The following values are all machine-learning estimates of the named functional's results, rather than calculations or measurements. Some random noise has been added.

If you need the dopant segregation energy for interstitial Au at the boundary between Ge(111) and a film of Ru (hcp) (remark: an idealized interface), ML-r2SCAN gives -2.5 eV.
The solute segregation energy (energy with the dopant at its preferred interface site less that with it in the semiconductor) that ML-r2SCAN assigns to a single Cl interstitial at the junction of amorphous TaYO4 and Si(001) (remark: an idealized interface; a learned potential made the glass) is -5.0 eV.
With the ML-r2SCAN functional, the segregation energy (best interface site versus semiconductor bulk, negative values favour pile-up) for Sn substituting for Si at the Si(110) face beneath a layer of HfZn2 (remark: an idealized interface) works out to -0.4 eV.
Within ML-r2SCAN, the segregation energy (minimum dopant energy over interface sites minus its energy within the semiconductor) for the Bi_Si substitutional defect placed at the BaGe6-on-Si(001) interface (remark: an idealized interface) comes to -1.93 eV.
For B at an interstitial site at the interface of Si(111) with an overlayer of Mo3Si (A15) (remark: an idealized interface), the minimum segregation energy (interface minus semiconductor interior, at the most favourable site) expected from ML-r2SCAN is -3.1 eV.
Q: What is the ML-r2SCAN segregation energy (minimum dopant energy over interface sites minus its energy within the semiconductor) for substitutional Sn on the Ge site sitting between the Rh2Ge (Co2Si type) film and the Ge(111) surface (remark: an idealized interface)? A: -0.2 eV.
